Estimated by a model fitted to DFT

We ran surrogate r²SCAN+rVV10 on P4/nmm ZrS(001) on I4/mmm Ca4As2O(001) (remark: this method failed a lab check: work of separation) and found that its W_sep is 0.43 J/m^2. When a NiGe(001)/NbAu₂(112̄0) junction is calculated with surrogate r²SCAN+rVV10, the W_sep is 2.98 J/m^2. When P6/mmm YB2(11-20) on P63/mcm Zr5Si3(10-10) is calculated with surrogate r²SCAN+rVV10, the W_sep is 3.21 J/m^2. We ran surrogate r²SCAN+rVV10 on a ZnCl₂(110)/RbErS₂(101̄1) junction and found that its W_sep is 0.73 J/m^2.